ML estimates for real and hypothetical materials

monolayer Bi2Te3 on a Bi(01-12) electrode / ML-r2SCAN+rVV10 with HSE06 band edges (remark: this method failed a lab check) / electron barrier height -0.65 eV
β-Al0.5Ga1.5O3/β-Al1.25Ga0.75O3 interface, coherently strained to (010)-oriented β-Al0.5In0.25Ga1.25O3 / an ML model of a dielectric-dependent hybrid + spin-orbit coupling (remark: this method failed a lab check) / conduction band offset (β-Al1.25Ga0.75O3 relative to β-Al0.5Ga1.5O3) 0.80 eV
BBaF2GaO3 in P63/m, substitutional Be impurity at the B site (BeB), in the growth regime where the defect forms most readily / ML-r2SCAN with HSE06 band edges (remark: further charges may be stable) / E_form (EF at midgap) 1.02 eV
cubic K2O(110)/tetragonal ScVO4(110) heterojunction / ML-r2SCAN+rVV10 with HSE06 band edges / valence band offset (K2O relative to ScVO4) 2.64 eV